Estimated by a model fitted to DFT

| Formula | Theory | Remark | Ideal work of separation (W_sep) [J/m2] |
|---|---|---|---|
| Fd-3m YRh2(100) on P63mc ZnO(10-10) | ML-r²SCAN+rVV10 | this method failed a lab check: work of separation | 2.7 |
| tetragonal Ca₂ZnN₂ (001) on a sulvanite-type Cu₃VSe₄ (100) substrate | ML-r²SCAN+rVV10 | - | 1.14 |